# Estimates from a network trained on simulations for known or invented materials (not calculations)

a-Hf–Al–Ti–O (17.7 at.% Hf, 16.6 at.% Al, 1.8 at.% Ti and 63.9 at.% O)
functional: ML-r2SCAN+rVV10
remark: a learned potential made the glass
tensile modulus: 153 GPa

amorphous Ge34Ti37Se29
functional: ML-r2SCAN with HSE06's shift
remark: a learned potential made the glass; this method failed a lab check
estimated Tauc gap: 1.9 eV

Mo2O19SeTi3Zn5 in P31m
functional: ML-r2SCAN+U
remark: without LO-TO splitting
highest Γ-point phonon frequency: 960 cm⁻¹

Cu3Ge4InLi7 in P-43m
functional: ML-r2SCAN+rVV10
estimated bandgap: 0.0 eV

Ce2K3NaS6 in C2/m
functional: ML-r2SCAN+rVV10
m_h*: 4 m₀

FeTlH5 in C2/c
functional: ML-r2SCAN+U+rVV10
m_h*: 4 m₀

BaCo/HfO2 stack, with 2 O/nm² at the interface
functional: ML-r²SCAN
remark: a learned potential made the glass
unrelaxed interfacial separation energy per unit area: 2.4 J m-2

MgO5Zr2 in C2/c
functional: ML-r²SCAN
shear modulus of elasticity: 76 GPa

Fe5Rh3 in Cmmm
functional: ML-r²SCAN
free-carrier plasma frequency: 5.1 eV

Ge0.875Sn0.125/In0.625Ga0.375P on Ge(110)
functional: ML-HSE06 + SOC
remark: this method failed a lab check
band offset CBM(In0.625Ga0.375P) − CBM(Ge0.875Sn0.125): 0.3 eV

AuGaTe2 in I-42m, neutral tellurium-site vacancy, Te-rich chemical potentials
functional: ML-r²SCAN
E_form: 2.0 eV

Sc4Sn7SbIr4 in P-6m2, (11-22) surface
functional: ML-r²SCAN
surface energy per unit area: 1.0 J m-2

B6F2O11Sr3 in P2_1, (1 0 0) facet
functional: ML-r²SCAN
surface energy per unit area: 0.8 J m-2

Cu2S2Se2SiZn in C2, substitutional nickel on the copper site
functional: an ML model of the study of a defect (r2SCAN, against HSE06's band edges)
remark: further charges may be stable
ΔE_f of the defect at midgap under optimal growth conditions for its formation: 0.9 eV

a-MgSbS (atomic ratio Mg:Sb:S = 4:11:85)
functional: an ML model of a learned potential
density: 2.6 g cm⁻³

Sr7Ge2Sb14Ir11Pt5 in R-3m
functional: ML-r²SCAN
enthalpy of formation: -0.7 eV atom⁻¹

RuO2(100) (rutile type) with a Re(0001) overlayer
functional: ML-r2SCAN+rVV10
remark: this method failed a lab check
work of separation: 3.4 J m-2

a-SnGeSe (atomic ratio Sn:Ge:Se = 6:11:83)
functional: ML-r2SCAN+rVV10
remark: a learned potential made the glass
tensile modulus: 13 GPa

Pm-3m HfRu(110) on Ama2 Sr2SnS4(100)
functional: ML-r2SCAN+rVV10 with HSE06 band edges
remark: this method failed a lab check
E_c − E_F at the interface: 0.8 eV

Ti4TaPd3 in P4/mmm
functional: ML-r²SCAN
enthalpy of formation: -0.4 eV atom⁻¹

a-Y–Si–Mg–O (24 at.% Y, 9.4 at.% Si, 5.9 at.% Mg and 60.7 at.% O)
functional: ML-r²SCAN
remark: a learned potential made the glass
formation energy E_f: -3.5 eV atom⁻¹

Nb2PdRu in Fmmm
functional: ML-r²SCAN
enthalpy of formation: -0.3 eV atom⁻¹

amorphous Si47Ti10Se43
functional: ML-r2SCAN+rVV10
remark: a learned potential made the glass
ΔE_f: -0.3 eV atom⁻¹

Zr2Ga2AgSn in C2/m
functional: ML-r2SCAN, quasi-harmonic to first order
average linear CTE at 300 K (r2SCAN): 12 ppm/K